Surrogate-model predictions

With surrogate HSE06, we obtain for the Nb-P pair (NbHf–PHf) in monoclinic HfO2 in P21/c, #14 (remark: shallow levels aren't counted) a double donor level (2+/1+) above Ev of 3.82 eV.

Calculations on v_Si-mediated Sc_Si diffusion in SiC in F-43m, #216 (3C, q=+1) with ML-r²SCAN yield a migration barrier of 6.04 eV.